Estimates, from a fitted model

For each compound: ML-estimated Poisson's ratio ν; ML-estimated thermal conductivity [W/(cm K)]; ML-estimated Young modulus [GPa]; ML-estimated bulk modulus [GPa]
Ni2MoZnSb2 0.30 0.068 146 120
Ta4Ca5Si3N14 0.24 0.0397 223 140
Tl2CeNaSe6 0.31 0.0059 33.7 30
Ir2Ba6N6O 0.31 0.0148 70 61
NbHoB2O7 0.29 0.0238 179 140
NiAsIr 0.36 0.117 171 200
Fddd CaAu2(SO4)4 0.24 0.0313 36.4 22
Ag2Te0.97Se0.03 0.39 0.00298 37.5 60
Mn1.22Fe1.78Sn 0.29 0.057 136 90
P63/mmc La0.85O0.15 0.27 0.113 56 40
Li2Te0.9S0.1 0.21 0.0358 47.3 28
P63/mmc Ti0.96Ga0.04 0.32 0.156 119 100
Sn2Fe2Zr6Te11 0.24 0.0107 82 54
Hf2Zr3C3N2 0.20 0.384 431 250
Al2Gd8Ge6O27 0.32 0.0241 145 140
PrAl2N3 0.26 0.052 234 150
Ti0.6Hf0.4B1.97 0.11 0.96 568 250
Be17Zr2 0.11 0.53 297 130
CuHg2 0.38 0.55 48.6 60
P4N5 0.21 0.334 173 90
Er0.9Ce0.1 0.25 0.079 63 43
Li2Mg2Se3O12 0.26 0.0267 85 55
Ti6Ca4Ge5C3 0.22 0.072 156 90
SrNd2Dy0.08Al1.92O7 0.24 0.0335 250 170
HfHNbN 0.26 0.319 297 210
NaLa2O6P 0.29 0.0234 129 110
TiIn3H27C10 0.30 0.0216 16.1 11
P42/mnm Al3Fe 0.22 0.061 185 100
Fm-3m MoC 0.26 0.79 487 340
Ta0.94Nb0.06C0.964 0.23 0.50 512 340
ZrCo0.9Rh0.1 0.34 0.261 136 140
TiHfFN 0.27 0.086 237 170